Estimated by a model fitted to DFT

compound  method  remark  work of separation W_sep [J/m²]
cubic PtSn₂(111)/trigonal La₂O₃(0001) stack  ML-estimated r2SCAN+rVV10  this method failed a lab check: work of separation  0.59
cubic V₃Si(100)/tetragonal AgAlTe₂(101) stack  ML-estimated r2SCAN+rVV10  this method failed a lab check: work of separation  2.08
hexagonal WC(10-10)/orthorhombic SrNbO₃(010) stack  ML-estimated r2SCAN+rVV10  -  3.43
Fd-3m PrPt2(110) on R-3m NaLuS2(10-14)  ML-estimated r2SCAN+rVV10  this method failed a lab check: work of separation  1.24
hexagonal AlTi₄N₃(0001)/cubic TiTc(110) stack  ML-estimated r2SCAN+rVV10  -  4.87
hexagonal Pd₂Ge(10-10)/hexagonal WN(0001) stack  ML-estimated r2SCAN+rVV10  -  4.38
P42/mnm CoGa3(111) on R-3c Cr2O3(0001)  ML-estimated r2SCAN+rVV10  this method failed a lab check: work of separation  1.83
I4/mmm NbGa3(101) on F-43m BN(110)  ML-estimated r2SCAN+rVV10  this method failed a lab check: work of separation  1.53
W(110) (Pm-3n)/cubic Bi₄Si₃O₁₂(110) stack  ML-estimated r2SCAN+rVV10  this method failed a lab check: work of separation  2.56
cubic Au(100)/monoclinic Ag₂SiS₃(001) stack  ML-estimated r2SCAN+rVV10  this method failed a lab check: work of separation  1.03
cubic Cu(111)/tetragonal SrHCl(001) stack  ML-estimated r2SCAN+rVV10  this method failed a lab check: work of separation  0.41
Mg(0001) on an YPO₄(100) substrate  ML-estimated r2SCAN+rVV10  this method failed a lab check: a work of adhesion's change between two substrates  0.7
monoclinic MoO₂(100)/TiSi₂(010) (Fddd) stack  ML-estimated r2SCAN+rVV10  -  1.78
tetragonal MoSi₂(101)/tetragonal HfSiO₄(100) stack  ML-estimated r2SCAN+rVV10  this method failed a lab check: work of separation  1.06
monoclinic Ga₄GeO₈(20-1)/trigonal CaI₂(0001) stack  ML-estimated r2SCAN+rVV10  -  0.19
cubic NaH(100)/SiO₂(100) (I-42d) stack  ML-estimated r2SCAN+rVV10  -  1.32